Machine-learning estimates.

We ran ML-r²SCAN on Mn16Zn12Ge5Au15 in No. 189 and found that its Drude plasma energy ħΩ_p is 3.60 eV.

We ran ML-r²SCAN on Mn4Sb3P in Pmm2 and found that its Drude plasma energy ħΩ_p is 3.79 eV.

When CdIn5Ga4 in No. 123 is calculated with ML-r²SCAN, the Drude plasma energy ħΩ_p is 9.00 eV.

We ran ML-r²SCAN on Cu3NIr2 in No. 65 and found that its Drude plasma energy ħΩ_p is 4.94 eV.

We ran ML-r²SCAN on Pt7ZnSi2 in No. 140 and found that its Drude plasma energy ħΩ_p is 3.96 eV.

When Sc4Li2ZnMg in No. 166 is calculated with ML-r²SCAN, the Drude plasma energy ħΩ_p is 2.95 eV.

We ran ML-r²SCAN on Y2BAsSi2C in No. 8 and found that its Drude plasma energy ħΩ_p is 3.27 eV.

We ran ML-r²SCAN+rVV10 on Y2Ag3Sb2 in C2/m and found that its Drude plasma energy ħΩ_p is 3.06 eV.

When Zr4GaO2 in Cmcm is calculated with ML-r²SCAN, the Drude plasma energy ħΩ_p is 3.00 eV.

When BaMgAgSn2 in I-4m2 is calculated with ML-r²SCAN, the Drude plasma energy ħΩ_p is 3.91 eV.

We ran ML-r²SCAN+rVV10 on Ca6GaSn4Bi17 in Ama2 and found that its Drude plasma energy ħΩ_p is 3.08 eV.

When Au6Ga2Sn in No. 12 is calculated with ML-r²SCAN, the Drude plasma energy ħΩ_p is 6.29 eV.

We ran ML-r²SCAN on NFeRhNi in No. 123 and found that its Drude plasma energy ħΩ_p is 4.23 eV.

We ran ML-r²SCAN on La16Ag4Pd5Pt15 in No. 160 and found that its Drude plasma energy ħΩ_p is 2.18 eV.

When Ba3SrMg2Al4Rh3 in No. 156 is calculated with ML-r²SCAN, the Drude plasma energy ħΩ_p is 3.15 eV.

When LiRhPdSb in No. 129 is calculated with ML-r²SCAN, from the Fermi surface, the average unscreened plasma frequency is 4.97 eV.